Figure 3. Structure of FeSbPO, whose ML-estimated room-temperature resistivity is 816 μΩ-cm.